Estimated by a model fitted to DFT

1. HfO2 [Pca21], Mn on Hf's site next to interstitial Li: ML-predicted HSE06 binding energy (positive if they attract) (between neutral defects) 4.06 eV
2. zinc-blende GaAs, Nb on Ga's site next to P on Ga's site: estimated HSE06 (remark: shallow levels aren't counted) energy of the +3/+2 transition above the valence band top 0.08 eV
3. SiGe, ordered as zinc blende (the real alloy is random), Bi on Si's site next to interstitial Cu: ML-HSE06 pair binding energy (Bi_Si(+1) + Cu_i(-1) → Bi_Si–Cu_i(0)) 0.62 eV
4. bixbyite Y2O3, Ga_Y-F_i pair: surrogate HSE06 energy lowering upon pairing, Ga_Y(0) + F_i(0) → Ga_Y–F_i(0) 0.55 eV